Surrogate-model predictions

a CuSe2 (010) [Pnnm]/WSi2 (001) [I4/mmm] stack was studied in estimated r2SCAN+rVV10, where its work of separation (WoS) equals 1.4 J m⁻².